Machine-learning estimates, not calculations

At the ML-HSE06 level, a S–O defect pair (S$_{\mathrm{Si}}$–O$_{\mathrm{C}}$) in 3C-CSi in F$\bar{4}$3m, cubic shows a binding energy (positive if they attract) (Fermi level at the valence band's top) of -1.53 eV.